Note: every value here is a machine-learned estimate of the named method's result; none was calculated or measured. Some random noise has been added.

The estimated r2SCAN+rVV10 prediction for the relaxed film-substrate work of separation of the interface between Pb(001) and RhSi(110) containing a sheet density of 5.4e14 sulfur atoms per cm² (remark: this method has passed no lab check, and failed one on pairs that react) is 0.7 J/m².
The value we adopt for the estimated r2SCAN+rVV10 relaxed work of separation (cost per unit area of detaching the film, with the impurity on the more favourable face) of the In(101)/NiSi2(110) interface with fluorine at a coverage of 0.90 ML (remark: this method has passed no lab check, and failed one on pairs that react) is 0.73 J/m².
The estimated DFT (r2SCAN) functional places the segregation energy (best interface site versus semiconductor bulk, negative values favour pile-up) for interstitial ruthenium placed at the Sr-on-Si(110) interface (remark: an idealized interface) at -2.1 eV.
Estimated hybrid DFT (HSE06) | the Al3BV cluster in germanium | total binding energy (energy released on assembling the neutral cluster from isolated neutral defects) | about 1.45 eV
The relaxed work of adhesion for In(101) in contact with ZnO(10-10) across an interface containing oxygen impurities at 1.0e15 cm⁻² (remark: not checked against measurements), according to estimated DFT (r2SCAN), is about 1.6 J/m².
